We used a machine-learned model to estimate what the named method would give for every value below; these are not calculations or measurements. Some random noise has been added.

The interface segregation energy (referenced to the dopant inside the semiconductor, negative if the best interface site attracts it) that ML-estimated r²SCAN assigns to a single titanium interstitial at the plane of contact between WSi2 and Ge(100) (remark: an idealized interface) is -2.8 eV.
Entry for the amorphous Zr0.6Tm0.4O1.54N0.17/Si(100) heterointerface hosting aluminum at a site normally held by Si (remark: an idealized interface; a learned potential made the glass): ML-estimated r²SCAN segregation energy (minimum dopant energy over interface sites minus its energy within the semiconductor) = -0.5 eV.
Here the dopant segregation energy for the W_i defect at the interface of Si(100) with an overlayer of Zn (remark: an idealized interface) is given by ML-estimated r²SCAN as -1.5 eV.
The bulk-to-interface transfer energy (dopant energy at the best interface site minus that in the semiconductor) for WSi2 on SiGe(100) with ruthenium at an interstitial site at the interface (remark: an idealized interface), according to ML-estimated r²SCAN, is -2.26 eV.
For reference, the ML-estimated r²SCAN bulk-to-interface segregation energy for germanium substituting for Si at the plane of contact between amorphous Y0.6B0.4O1.5 and Si(100) (remark: an idealized interface; a learned potential made the glass) is 0.07 eV.
System: the Ni_i defect sitting between the Ti2Cu3 (relaxed from COD 1525232) film and the Si(110) surface (remark: an idealized interface); functional: ML-estimated r²SCAN; segregation energy (energy change on moving the dopant from inside the semiconductor to its most stable interface site): about -1.5 eV.
The ML-estimated r²SCAN functional places the interfacial segregation energy for an interstitial sulfur atom where Hf2Cu (relaxed from COD 1524980) meets SiGe(110) (remark: an idealized interface) at about -2.11 eV.
For the segregation energy per atom (most stable interface position minus a position inside the semiconductor) for the LaH2 (relaxed from COD 1538926)/Si(111) heterointerface hosting a single niobium interstitial (remark: an idealized interface), the ML-estimated r²SCAN value is about -0.19 eV.
For reference, the ML-estimated r²SCAN bulk-to-interface transfer energy (dopant energy at the best interface site minus that in the semiconductor) for an interface between Sc5Pb3 and Ge(100) containing a substitutional silicon atom (remark: an idealized interface) is -0.2 eV.
Question: For the zinc-on-Si substitution at the interface of Ba (bcc) on Si(100) (remark: an idealized interface), what is the dopant segregation energy (best interface site relative to the semiconductor interior, negative if the interface is preferred) in ML-estimated r²SCAN? Answer: -1.49 eV.
